Estimates for ideal, clean interfaces

R3̄m PtCoO₂ (0001)/Pnma SrZnO₂ (001) by surrogate r2SCAN+rVV10 (remark: this method failed a lab check: work of separation) => work of separation 2.72 J/m²
Pm3̄m RbAu (100)/I4/mmm Sr₂TiO₄ (001) by surrogate r2SCAN+rVV10 => work of separation 0.48 J/m²
C2/m Ni₃Sn₄ (100)/Fm3̄m HoAs (100) by surrogate r2SCAN+rVV10 => work of separation 1.81 J/m²
P6₃22 Ni₃N (101̄1)/Pnma GeSe (100) by surrogate r2SCAN+rVV10 (remark: this method failed a lab check: work of separation) => work of separation 2.63 J/m²
P6₃/mmc Cd (101̄1)/P4/nmm ZrSiS (001) by surrogate r2SCAN+rVV10 => work of separation 0.69 J/m²
P6̄m2 WC (101̄0)/P4/mmm MnPt (101) by surrogate r2SCAN+rVV10 => work of separation 3.49 J/m²
P6₃/mmc Hf (101̄1)/Fm3̄m Cu (111) by surrogate r2SCAN+rVV10 => work of separation 3.69 J/m²
P6/mmm MgB₂ (101̄0)/Fm3̄m Pt (111) by surrogate r2SCAN+rVV10 => work of separation 4.71 J/m²
I4₁/amd Mg₂NF (001)/R3̄m CuAlO₂ (011̄2) by surrogate r2SCAN+rVV10 => work of separation 1.37 J/m²
interface between NiAl (110) and FeB-type HfSi (111) by surrogate r2SCAN+rVV10 (remark: this method has passed no lab check, and failed one on pairs that react) => work of separation 2.85 J/m²
R3m InSe(0001) on P-3m1 CaMg2N2(0001) by surrogate r2SCAN+rVV10 => work of separation 0.41 J/m²
C2/m CuAl (001)/Pnma NdScO₃ (001) by surrogate r2SCAN+rVV10 (remark: this method failed a lab check: work of separation) => work of separation 1.67 J/m²
P3₁21 IrGe₄ (101̄0)/Pm3̄m CoAl (100) by surrogate r2SCAN+rVV10 => work of separation 4.42 J/m²
F4̄3m AgI (110)/Pa3̄ PtP₂ (110) by surrogate r2SCAN+rVV10 => work of separation 0.67 J/m²
Pnma TiB(001) on Pm-3m MgPd(110) by surrogate r2SCAN+rVV10 => work of separation 2.83 J/m²
P4/mmm K₂PtCl₄ (001)/Fm3̄m BaTe (100) by surrogate r2SCAN+rVV10 => work of separation 0.16 J/m²
Fm3̄m TiC (100)/I4/mcm Ta₂Si (101) by surrogate r2SCAN+rVV10 => work of separation 3.55 J/m²
P4₁2₁2 Ti₅Si₄ (100)/P6̄m2 MoC (101̄0) by surrogate r2SCAN+rVV10 => work of separation 4.41 J/m²
Pnnm Pd₂B (010)/P4₂/m PdS (001) by surrogate r2SCAN+rVV10 (remark: this method failed a lab check: work of separation) => work of separation 2.22 J/m²
P4₂/mnm CrO₂ (100)/P4₂/mnm IrO₂ (110) by surrogate r2SCAN+rVV10 => work of separation 1.91 J/m²
Fddd Sc2Se3(001) on P-3m1 SnSe2(0001) by surrogate r2SCAN+rVV10 => work of separation 0.31 J/m²
Fm3̄m ZrC (100)/P6₃/mcm Sc₅Si₃ (0001) by surrogate r2SCAN+rVV10 => work of separation 2.04 J/m²
P3̄m1 Ta₂C (011̄1)/Fm3̄m Ag (100) by surrogate r2SCAN+rVV10 => work of separation 2.61 J/m²
Fm3̄m Ag (100)/P6/mmm YCu₅ (101̄0) by surrogate r2SCAN+rVV10 => work of separation 2.28 J/m²
interface between AgMg (110) and HfO₂ (101) (tetragonal zirconia type) by surrogate r2SCAN+rVV10 (remark: this method failed a lab check: a work of adhesion's change between two substrates) => work of separation 0.97 J/m²
P4/nmm Ta₂Se (001)/P6₃/mmc Zr (101̄0) by surrogate r2SCAN+rVV10 => work of separation 1.9 J/m²
interface between Hf (0001) and rock salt-type TaC (001) by surrogate r2SCAN+rVV10 (remark: this method has passed no lab check, and failed one on pairs that react) => work of separation 3.57 J/m²
Pm-3m NdCd(110) on P4/mcc TaTe4(100) by surrogate r2SCAN+rVV10 => work of separation 1.43 J/m²
Pmn21 TaIrTe4(001) on Pmn21 Cu3AsS4(010) by surrogate r2SCAN+rVV10 (remark: this method failed a lab check: work of separation) => work of separation 0.44 J/m²
P6/mmm NbAu2(11-20) on Cmc21 Bi2GeO5(100) by surrogate r2SCAN+rVV10 (remark: this method failed a lab check: work of separation) => work of separation 1.76 J/m²
Fm3̄m Cu (110)/Fm3̄m NaBr (100) by surrogate r2SCAN+rVV10 (remark: this method failed a lab check: work of separation) => work of separation 0.46 J/m²
Pna21 CdP2(010) on Pbcm TlF(100) by surrogate r2SCAN+rVV10 => work of separation 0.33 J/m²